Estimated by a model fitted to DFT

Fd-3m YIr2(111) on Fm-3m TaC(100); ML-r²SCAN+rVV10; ideal work of separation: 2.9 J m-2
Ir(100) deposited on AgAlSe2(101); ML-r²SCAN+rVV10 (remark: this method failed a lab check: work of separation); ideal work of separation: 2.4 J m-2
Tl(0001) coating on Ta-terminated ε-Fe2N-structured Ta2N(0001); ML-r²SCAN+rVV10 (remark: this method has passed no lab check, and failed one on pairs that react); ideal work of separation: 2.3 J m-2
Pm-3m HoRh(111) on I41/amd Mo2N(001); ML-r²SCAN+rVV10; ideal work of separation: 3.3 J m-2
Pm-3m YB6(111) on P4/mmm TiAl(101); ML-r²SCAN+rVV10; ideal work of separation: 3.9 J m-2
In(110) deposited on RuSi(100); ML-r²SCAN+rVV10 (remark: this method failed a lab check: work of separation); ideal work of separation: 2.3 J m-2
SiC(100) (F-43m) deposited on LaSeF(10-12); ML-r²SCAN+rVV10; ideal work of separation: 2.3 J m-2
Im-3m Fe(110) on Pnma PdSi(011); ML-r²SCAN+rVV10; ideal work of separation: 3.3 J m-2